Machine-learning estimates, not calculations

Task: estimate the ML-predicted r2SCAN+rVV10 result for CrSb(0001) on top of Cu(100).
Answer: ideal work of separation 2.13 J/m^2

Q: What does ML-predicted r2SCAN+rVV10 give for P6/mmm YSi2(10-11) on P63/mmc Ti2AlC(0001)?
A: The ideal work of separation is 3.55 J/m^2.

Q: What does ML-predicted r2SCAN+rVV10 give for Nb3Ge(100) on top of LaOF(001) (remark: this method failed a lab check: work of separation)?
A: The ideal work of separation is 1.36 J/m^2.

Task: estimate the ML-predicted r2SCAN+rVV10 result for AgGaTe2(110) on top of HfSiO4(110).
Answer: ideal work of separation 0.37 J/m^2

Q: What does ML-predicted r2SCAN+rVV10 give for Fm-3m Cu(110) on I4/mmm Ca4As2O(001) (remark: this method failed a lab check: work of separation)?
A: The ideal work of separation is 1.47 J/m^2.

Q: What does ML-predicted r2SCAN+rVV10 give for hexagonal C(0001) on top of PbS(100) (remark: this method failed a lab check: work of separation)?
A: The ideal work of separation is 0.36 J/m^2.

Task: estimate the ML-predicted r2SCAN+rVV10 result for VTc(110) on top of TlBiS2(10-14) (remark: this method failed a lab check: work of separation).
Answer: ideal work of separation 2.95 J/m^2

Q: What does ML-predicted r2SCAN+rVV10 give for Ba(110) deposited on SnO2(101) (remark: this method failed a lab check: a work of adhesion's change between two substrates)?
A: The ideal work of separation is 3.55 J/m^2.